Surrogate-model predictions

{"formula": "monoclinic HfO2", "sg": "P21/c", "case": "Mg on Hf's site next to interstitial O", "xc": "ML-predicted hybrid DFT (HSE06)", "E_bind for Mg_Hf^-2 + O_i^0 ⇌ (Mg_Hf-O_i)^-2 (energy released on pairing) [eV]": 0.6}